Machine-learning estimates, not calculations

When cubic aluminum phosphide (110) covered by tetragonal Ga<sub>2</sub>AsP(112) [zincblende (110)] is calculated with ML-r²SCAN+rVV10, the separation work is 2.13 J/m2.

When cubic Co<sub>2</sub>MnSi(111) covered by tetragonal ditantalum silicide (211) is calculated with ML-r²SCAN+rVV10, the separation work is 4.58 J/m2.

When cubic silicon(110) covered by chalcopyrite CaGeN<sub>2</sub>(110) is calculated with ML-r²SCAN+rVV10, the separation work is 2.04 J/m2.

When cubic sodium bromide (110) covered by L12 ThRh<sub>3</sub>(100) is calculated with ML-r²SCAN+rVV10 (remark: this method failed a lab check: work of separation), the separation work is 0.84 J/m2.

When Fm-3m Pd(111) on Fm-3m Ca(100) is calculated with ML-r²SCAN+rVV10, the separation work is 3.19 J/m2.

When B1 potassium iodide (110) covered by cubic zirconia(110) is calculated with ML-r²SCAN+rVV10, the separation work is 0.46 J/m2.

We ran ML-r²SCAN+rVV10 on Pa-3 CuS2(100) on Pbca PdSe2(001) (remark: this method failed a lab check: work of separation) and found that its separation work is 0.44 J/m2.

When orthorhombic Sr<sub>2</sub>SnS<sub>4</sub>(100) covered by bcc sodium(110) is calculated with ML-r²SCAN+rVV10 (remark: this method failed a lab check: work of separation), the separation work is 0.92 J/m2.

We ran ML-r²SCAN+rVV10 on orthorhombic AuSn<sub>4</sub>(010) covered by tetragonal Nb<sub>4</sub>N<sub>5</sub>(100) and found that its separation work is 1.28 J/m2.

We ran ML-r²SCAN+rVV10 on monoclinic arsenic trisulfide (010) covered by hexagonal niobium nitride (10-11) (remark: this method failed a lab check: work of separation) and found that its separation work is 2.84 J/m2.

We ran ML-r²SCAN+rVV10 on cubic zirconium nitride (100) covered by cubic MgPd(100) and found that its separation work is 3.1 J/m2.

When cubic lithium sulfide (110) covered by tetragonal V<sub>8</sub>N(110) is calculated with ML-r²SCAN+rVV10 (remark: this method failed a lab check: work of separation), the separation work is 1.49 J/m2.